| compound | space group | system | method | remark | result |
|---|---|---|---|---|---|
| B1 C3 Hf4 | Pm-3m | - | ML-DFT (r2SCAN) | - | formation energy per atom -0.93 eV/atom |
| Sc2 Sr2 Te5 | Immm | - | ML-DFT (r2SCAN) | - | formation energy per atom -1.63 eV/atom |
| wurtzite-derived Zn₃MoN₄ | - | - | ML-DFT (r2SCAN) | - | ε_inf 7.01 |
| glassy Ge–Se–S (18 at.% Ge, 67 at.% Se and 15 at.% S) | - | - | an ML model of a learned potential | - | density 3.66 g/cm3 |
| Bi2 Ge3 Te6 | P2/m | - | ML-r2SCAN+rVV10 | without LO-TO splitting | ω_max(Γ) 163 cm-1 |
| Lu1 Pt2 Sm1(210) slab | Pnma | - | ML-DFT (LDA) | - | γ_surf 1.40 J m-2 |
| InGaAs (93.75% In)–AlAsSb (68.75% Sb) heterointerface, pseudomorphic on InAs(110) | - | - | ML-HSE06 with spin–orbit coupling | this method failed a lab check | valence-band edge of the first layer above that of the second layer -0.10 eV |
| Al5 Ge5 La3 Zr2 | P3 | - | ML-DFT (r2SCAN) | - | B_0 85 GPa |
| Bi2 Eu1 Mg2 | P-3m1 | - | ML-PBEsol+U | - | static relative permittivity 19.5 |
| ordered Mg₀.₇₅Hg₀.₂₅Se | Pmn2₁ | - | ML-DFT (r2SCAN) | - | B_0 49.1 GPa |
| Cu1 Ga2 Ir1 Li2 | Pna2₁ | - | ML-DFT (r2SCAN) | - | free-carrier plasma frequency 4.79 eV |
| ScCo2Pt | Fm-3m | - | ML-DFT (r2SCAN) | - | formation energy per atom -0.43 eV/atom |
| AgAu5 | Cm | - | ML-DFT (r2SCAN) | - | estimated VBM–CBM gap 0.00 eV |
| melt-quenched amorphous Ta–Si (82 at.% Ta and 18 at.% Si) | - | - | ML-DFT (r2SCAN) | a learned potential made the glass | density 14.67 g/cm3 |
| Nb₃Sb/Cd₂SeTe(001) interface | - | - | ML-DFT (r2SCAN) | - | areal energy density of the interface 0.71 J m-2 |
| Cs1 Mn1 Se3 Y1 | Cmcm | point defect Hᵢ | ML-hybrid DFT (HSE06) | further charges may be stable | charge-state transition level (+1/0) referenced to the VBM 1.46 eV |
| P-62m Pd2Si(11-21) on Fm-3m BaSe(100) | - | - | ML-r2SCAN+rVV10 with HSE06 band edges | this method failed a lab check | n-type barrier height 0.88 eV |
| Ce1 Li6 Na2 O6 | R-3 | - | ML-DFT (r2SCAN) | - | effective mass (holes) 4.1 mₑ |
| HgBeSe2 | Pna21 | - | ML-DFT-PBEsol | - | modulus of rigidity 27.8 GPa |
| ordered Zr₁.₅Ti₁.₅Cu₄ | P6₃cm | - | ML-DFT (r2SCAN) | - | B_0 134 GPa |
| Ba1 Cd1 O2 | Cmcm | - | ML-DFT (r2SCAN) | - | conduction-band effective mass 0.33 mₑ |
| amorphous Sc56Al44 oxynitride with 50% N | - | - | ML-DFT (r2SCAN) | a learned potential made the glass | DC dielectric constant 17.3 |
| Ac2 C1 O5 | C2/c | - | ML-DFT (r2SCAN) | - | B_0 101 GPa |
| Cu1 S1 Se1 Y1 | P3m1 | - | ML-r2SCAN+rVV10 | - | r2SCAN-BTE orientationally averaged lattice thermal conductivity at room temperature in the isotopically pure limit 3.4 W m-1 K-1 |
| Cs3Mn2In3Cl12 | I4/mmm | at 300 K | ML-r2SCAN+U+rVV10 | - | lattice thermal conductivity κ_l in the absence of isotopic disorder 0.40 W m-1 K-1 |
| Al1 C6 K2 Mn1 N6 | C2 | - | ML-DFT (r2SCAN) | - | r2SCAN-calculated ε_inf 2.98 |
| La₃In/AlP(110) interface | - | - | ML-DFT (r2SCAN) | - | areal energy density of the interface -1.21 J m-2 |
| amorphous Si88Ta12 oxynitride with 32% N | - | - | ML-DFT (r2SCAN) | a learned potential made the glass | formation energy per atom (ΔE_f) -2.20 eV/atom |
| Ta₂C(01-11) [P-3m1] on top of Ti₂O₃(11-20) [R-3c], fit 2 | - | - | ML-r2SCAN+rVV10 | this method failed a lab check | work of separation 2.44 J m-2 |
| Fr3 O8 Ta1 | I-42m | at 300 K | ML-DFT (r2SCAN) | - | lattice thermal conductivity κ_l in the absence of isotopic disorder 0.71 W m-1 K-1 |
| IrSn/AlN(10-10) interface | - | - | ML-DFT (r2SCAN) | - | areal energy density of the interface 2.27 J m-2 |
| PtCaMgTeO6 | Pc | (10-1) surface | ML-DFT (r2SCAN) | - | γ_surf 1.08 J m-2 |